{"formula": "ZnGa₄Se₅", "sg": "P-3m1, no. 164", "case": "neutral missing Zn atom (v_Zn), Zn-rich", "xc": "ML-r2SCAN+rVV10", "defect formation energy [eV]": 1.8}
{"formula": "Mg₄Ge₈OsRu₃S₂₈", "sg": "C222₁, no. 20", "xc": "ML-HSE06", "estimated band gap [eV]": 1.6}
{"formula": "Rb₂MgCl₄", "sg": "Pna2₁, no. 33", "xc": "ML-HSE06", "electronic permittivity": 2.4}
{"formula": "MnCoGa2", "sg": "P4/mmm", "xc": "ML-r²SCAN", "plasma frequency [eV]": 4.6}
{"formula": "Ti₃Ag₇(11-2)", "sg": "C2/m, no. 12", "xc": "ML-r²SCAN", "work function [eV]": 4.3}
{"formula": "ThOs₃B(111)", "sg": "Pm-3m, no. 221", "xc": "ML-r2SCAN+rVV10", "work function [eV]": 4.5}
{"formula": "graphite/1L SnSe₂ junction", "xc": "ML-r2SCAN+rVV10 with HSE06 band edges", "remark": "this method failed a lab check", "electron barrier [eV]": 0.2}
{"formula": "interface between YB₂ and AlGaN₂(10-10)", "xc": "ML-r²SCAN", "interface energy [J/m²]": 1.1}
{"formula": "Ti3B2", "sg": "Cmcm", "xc": "ML-r²SCAN", "remark": "without LO-TO splitting", "top optical phonon [cm-1]": 706}
{"formula": "tetragonal Ba₄Sb₂O(001) on an orthorhombic Ag₂BaSnSe₄(001) substrate", "xc": "ML-r2SCAN+rVV10", "remark": "this method failed a lab check", "work of separation [J/m²]": 0.6}
{"formula": "interface between HfB₂ and InAlP₂(001)", "xc": "ML-r2SCAN with HSE06 band edges", "remark": "this method failed a lab check", "electron barrier [eV]": 1.0}
{"formula": "CoMnO₂", "sg": "P6₃/mmc, no. 194", "case": "Mn and Co on each other's sites, charge: 0", "xc": "ML-r²SCAN", "energy to exchange two nearby atoms [eV]": 0.7}